A fitted model's guesses for known or invented materials

When La11Zn2RuRh12 (R3m) is calculated with ML-DFT (r2SCAN), the bulk modulus is 92 GPa.
When Ga2SiSr (P2_1/m) is calculated with ML-r²SCAN+rVV10, the estimated band gap is 0.00 eV.
We ran ML-DFT (r2SCAN) on a Pt2Si6V(131) slab (C222) and found that its surface energy is 1.23 J/m2.
When a neutral O vacancy in Sc2GaRuO6 (P21/c) (O-rich) is calculated with ML-DFT (r2SCAN), the formation energy is 4.51 eV.